Estimates for ideal, clean interfaces

Fm-3m Pt(110) on Pm-3m SrTl(110) | ML-predicted r²SCAN+rVV10 | work of separation: 3.52 J m-2
Cu (001) coating on HfO2 (111) (baddeleyite structure) | ML-predicted r²SCAN+rVV10 (remark: this method failed a lab check: a work of adhesion's change between two substrates) | work of separation: 1.07 J m-2